Rough figures, taken from calculations and perturbed at random.

Using approximate HSE06, we find that the association energy (neutral defects, energy cost of separating the pair) for Nb on the Zr site next to a Zr-site vacancy in monoclinic ZrO2 (P2_1/c) (remark: the host may rearrange around Nb_Zr–v_Zr(0); the host may rearrange around v_Zr(0); v_Zr can rearrange into a lower defect) is about 2.8 eV.
Note on P63mc GaN(11-20) on R-3c LaAlO3(01-12): valence band offset of GaN with respect to LaAlO3 with approximate r2SCAN+rVV10 with HSE06 band edges is about 0.48 eV.
The approximate HSE06 data give the association energy (neutral defects, energy cost of separating the pair) for Mg on Hf's site next to Y on Zr's site in HfZrO4 (Pc, an ordered alloy) (remark: the host may rearrange around Mg_Hf–Y_Zr(0); the host may rearrange around Mg_Hf(0)) as 1.06 eV.
The value we adopt for the approximate HSE06 with spin–orbit coupling electron SBH shift of a-Ti0.50(Si,Ge)0.50/Si0.5Ge0.5 interface model 1 with Ga_Ge in plane 3 (site 4, first shell of 2 Ge and 2 Si) is about 0.71 eV.
Question: For B on the Mg site next to an O-site vacancy in MgO (remark: B_Mg–v_O can rearrange into a lower defect), what is the trap level Et − Ev (0/-1) in approximate PBE0? Answer: about 5.86 eV.
Going by approximate HSE06, the association energy (neutral defects, energy cost of separating the pair) for Ti on the Zr site next to a Zr-site vacancy in monoclinic ZrO2 (remark: the host may rearrange around Ti_Zr–v_Zr(0); Ti_Zr–v_Zr can rearrange into a lower defect; the host may rearrange around v_Zr(0); v_Zr can rearrange into a lower defect) should be about 0.2 eV.
Checked the approximate HSE06 trap level Et − Ev (+1/0) for interstitial F in cubic CaF2 (Fm-3m) (remark: the host may rearrange around F_i(+1)) and got about 0.5 eV.
With exchange and correlation described by approximate HSE06, the trap depth Ec − Et (-1/-2) for Ca on the Ga site next to Ca on the Ga site in GaN is about 2.02 eV.
Modelling F migration by the vacancy mechanism in HfO2 (P21/c, monoclinic, on O's site, paired with a vacancy of O, charge +3) (remark: The guest and the vacancy have formal charges of one sign, so they may repel, and be kept together only by the definition) with approximate HSE06, one finds that the ΔEm for migration in the (1 0 0) plane is about 1.15 eV.
When As on the Si site next to As on the Si site in 4H-SiC is treated with approximate HSE06, the association energy (Fermi level in the middle of the gap, energy cost of separating the pair) is -0.8 eV.
The value we adopt for the approximate r²SCAN segregation energy relative to bulk silicon of the oxygen interstitial defect at the interface formed by Si0.5Ge0.5 on the (111) face of silicon (0.65×10¹⁴/cm²) (remark: the alloy is an ordered stand-in) is -0.34 eV.
For β-Al0.5Ga1.5O3/β-Al0.75Ga1.25O3 on β-Al0.75Ga1.25O3(001) (remark: this method failed a lab check: barrier for holes), the valence band offset of β-Al0.5Ga1.5O3 with respect to β-Al0.75Ga1.25O3 at the approximate dielectric-dependent hybrid with spin–orbit coupling level of theory is about -0.01 eV.
Our approximate r²SCAN estimate of the ΔE_seg (deepest site) for Co alloyed with Cu (T = 650 K) is about -0.05 eV.
Next is Bi in place of As at the interface of Al0.25Ga0.75As on GaAs(001) (1.56×10¹⁴ per cm²), where approximate HSE06 puts the segregation energy E_seg from the GaAs interior at 0.01 eV.
